Approximate values from a learned model for real and hypothetical materials (not simulated directly):

Sm₆SiTe₃Se₂ (C2/m, #12) was studied in ML-r²SCAN+rVV10, where its cohesive energy (E_coh) equals 5.46 eV per atom.
Within ML-r2SCAN meta-GGA, Ru₂MoGe (P4/mmm, #123) is found to have a cohesive energy (E_coh) of 5.61 eV per atom.
Bi₈InIr₇O₃₂ (P1, #1) was studied in ML-r2SCAN meta-GGA, where its cohesive energy (E_coh) equals 4.39 eV per atom.
ordered Hf₀.₂₅Ti₀.₇₅P (R-3, #148) was studied in ML-r2SCAN meta-GGA, where its cohesive energy (E_coh) equals 5.60 eV per atom.
Y₈PoSb₃PAu₆ (P-3m1, #164) was studied in ML-r2SCAN meta-GGA, where its cohesive energy (E_coh) equals 4.62 eV per atom.
Ba₈Ni₄Sn₂₁Ge₃ (P-62m, #189) was studied in ML-r2SCAN meta-GGA, where its cohesive energy (E_coh) equals 3.65 eV per atom.
Ni₃CaAl₂ (P2₁/m, #11) was studied in ML-r2SCAN meta-GGA, where its cohesive energy (E_coh) equals 4.35 eV per atom.
Within ML-r2SCAN meta-GGA, Ta₆CBi (R-3, #148) is found to have a cohesive energy (E_coh) of 7.21 eV per atom.
BaNiCu (C2/m, #12) was studied in ML-r2SCAN meta-GGA, where its cohesive energy (E_coh) equals 3.51 eV per atom.
PdInTe₄ (C2/m, #12) was studied in ML-r²SCAN+rVV10, where its cohesive energy (E_coh) equals 3.17 eV per atom.
Within ML-r²SCAN+rVV10, CsBeSb₄ (F222, #22) is found to have a cohesive energy (E_coh) of 2.79 eV per atom.
Within ML-r2SCAN meta-GGA, LiAuP (F-43m, #216) is found to have a cohesive energy (E_coh) of 3.20 eV per atom.
Within ML-r2SCAN meta-GGA, Ta₄VW₂SnS₂ (P4/mmm, #123) is found to have a cohesive energy (E_coh) of 6.63 eV per atom.
Ir₂NiPt₂Ge₂ (Pbam, #55) was studied in ML-r2SCAN meta-GGA, where its cohesive energy (E_coh) equals 5.67 eV per atom.
Within ML-r2SCAN meta-GGA, BaPdAl₃ (Cmcm, #63) is found to have a cohesive energy (E_coh) of 3.90 eV per atom.
Within ML-r2SCAN meta-GGA, KNa₂TlF₆ (R3, #146) is found to have a cohesive energy (E_coh) of 3.67 eV per atom.
Within ML-r²SCAN+rVV10, WY₁₅Sb₈Ge₈ (C2, #5) is found to have a cohesive energy (E_coh) of 5.08 eV per atom.
Y₃Pd₂Ge₃ (Cmcm, #63) was studied in ML-r2SCAN meta-GGA, where its cohesive energy (E_coh) equals 5.05 eV per atom.
La4GeBa3 (I4/mmm) was studied in ML-r²SCAN+rVV10, where its cohesive energy (E_coh) equals 3.56 eV per atom.
VSnMnIr (F-43m) was studied in ML-r2SCAN meta-GGA, where its cohesive energy (E_coh) equals 4.88 eV per atom.
C2HCuN4O2 (P212121) was studied in ML-r²SCAN+rVV10, where its cohesive energy (E_coh) equals 4.69 eV per atom.
Within ML-r2SCAN meta-GGA, CeCo₂As₂ (I4/mmm, #139) is found to have a cohesive energy (E_coh) of 4.56 eV per atom.
Cu₈Tl (I4/mmm, #139) was studied in ML-r2SCAN meta-GGA, where its cohesive energy (E_coh) equals 3.56 eV per atom.
Within ML-r2SCAN meta-GGA, BaMg₂S₃ (R32, #155) is found to have a cohesive energy (E_coh) of 4.24 eV per atom.
Within ML-r2SCAN meta-GGA, Fe₃AlH (Pm-3m, #221) is found to have a cohesive energy (E_coh) of 4.05 eV per atom.
Within ML-r²SCAN+rVV10, Pt₆Re₂Os₃Hg₅ (Pmmm, #47) is found to have a cohesive energy (E_coh) of 4.96 eV per atom.
Within ML-r2SCAN meta-GGA, Ca₇La (Fm-3m, #225) is found to have a cohesive energy (E_coh) of 2.29 eV per atom.
Within ML-r2SCAN meta-GGA, Sc₄V₂Ga₄Pd₇Rh (P2/m, #10) is found to have a cohesive energy (E_coh) of 4.73 eV per atom.
V₅GaSiGe (P4₂/mmc, #131) was studied in ML-r2SCAN meta-GGA, where its cohesive energy (E_coh) equals 4.76 eV per atom.
Within ML-r2SCAN meta-GGA, MgC₅ (F-43m, #216) is found to have a cohesive energy (E_coh) of 6.15 eV per atom.
Hf3Mg3SiP2 (P-62m) was studied in ML-r2SCAN meta-GGA, where its cohesive energy (E_coh) equals 4.67 eV per atom.
Sr₂Zn₂CuB₄Ru (Cm, #8) was studied in ML-r2SCAN meta-GGA, where its cohesive energy (E_coh) equals 4.37 eV per atom.